# Neural-network predictions for real and hypothetical materials (not calculations)

Crystal	Symmetry	Functional	Highest infrared-active longitudinal optical mode frequency [cm^-1]
AlSrF5	P2_1	ML-r²SCAN	752
Al4SrO7	Pmn2_1	ML-r²SCAN	982
Cu3RbSe2	C2	ML-r2SCAN and r2SCAN+rVV10	246
GaAgOSe	Cc	ML-r2SCAN and r2SCAN+rVV10	702